Properties predicted by machine learning for possibly hypothetical materials (not first-principles results).

With ML-r2SCAN, we obtain for BiSn3Sc2 in I41/amd a bulk modulus of 66 GPa.
With ML-r²SCAN+rVV10, we obtain for monolayer ZrS3 on Fe(110) a unrelaxed work of separation of 3.64 J/m².
Calculations on RhNiCoHf in Pmmm with ML-r2SCAN yield a plasma frequency of 4.30 eV.
Calculations on TaCoB amorphous alloy (atomic ratio Ta:Co:B = 47:45:8) with ML-r2SCAN (remark: a learned potential made the glass; the modulus is about 15% above a fully relaxed glass's) yield a Young's modulus of 167 GPa.